Predictions of a model fitted to DFT for materials that may not exist:

Within ML-r2SCAN meta-GGA, Ba6Sn2MnHfMo2O18 in Immm is found to have a shear modulus G of 90 GPa.
Ra8Li2SbAsS6 in P-4 was studied in ML-r2SCAN meta-GGA, where its shear modulus G equals 20 GPa.